At the ML-r2SCAN+rVV10 level, MoTiHfO₇ in No. 11 (temperature: 300) shows a directionally averaged lattice thermal conductivity κl at 300 K for a monoisotopic composition (Peierls–Boltzmann equation, r2SCAN) of 2.74 W/mK. According to ML-r2SCAN, Bi₂AcK₃S₆ in No. 12 (temperature: 300 K) has a κ_lat without phonon-isotope scattering of 1.31 W/mK. According to ML-r2SCAN, GeCuCdSiSe4 in I-4 (at 300 K) has a κ_lat without phonon-isotope scattering of 1.56 W/mK. At the ML-r2SCAN level, PdCa₂F₆ in No. 162 (temperature: 300 K) shows a κ_lat without phonon-isotope scattering of 4.5 W/mK. At the ML-r2SCAN level, Al₄Na₃KO₈ in No. 166 (temperature: 300 K) shows a κ_lat without phonon-isotope scattering of 11.9 W/mK. At the ML-r2SCAN+rVV10 level, PuO2(SO4) in P-1 (at 300 K) shows a κ_lat without phonon-isotope scattering of 2.44 W/mK. According to ML-r2SCAN+rVV10, SnBaN₂ in No. 64 has a directionally averaged lattice thermal conductivity κl at 300 K for a monoisotopic composition (Peierls–Boltzmann equation, r2SCAN) of 2.41 W/mK. At the ML-r2SCAN level, chalcocyanite (copper sulfate) shows a directionally averaged lattice thermal conductivity κl at 300 K for a monoisotopic composition (Peierls–Boltzmann equation, r2SCAN) of 2.47 W/mK.